# ML estimates

Formula; Symmetry; Functional; Result
monoclinic CaAm2BiN; No. 12; ML-r2SCAN+rVV10; highest plasma frequency 1.42 eV
cubic ZrAs3N4; No. 221; ML-r2SCAN; cohesive energy 4.22 eV/atom
tetragonal La2AuB4Mg3; No. 115; ML-r2SCAN; cohesive energy with spin-orbit coupling 4.37 eV/atom
tetragonal HfZr5In6FeNi4; No. 123; ML-r2SCAN; hydrostatic bulk modulus 119 GPa
tetragonal Ba2MgPd3Sn4; No. 115; ML-r2SCAN; Poisson ratio 0.332
Ta7MnPdRu3; P4/nmm; ML-r2SCAN; highest plasma frequency 4.37 eV
tetragonal Fe4Co3In; No. 123; ML-r2SCAN; sunlight absorbed by an opaque piece 37.5 %
orthorhombic Ca2SnTe3; No. 71; ML-HSE06; refractive index 3.26